Approximate values from a learned model for real and hypothetical materials (not first-principles results):

Crystal; Space group; System; Functional; Lattice thermal conductivity without isotope scattering [W/mK]
Ni3CdK4F12; R-3m, rhombohedral; at 300 kelvin; ML-r2SCAN+U; 1.51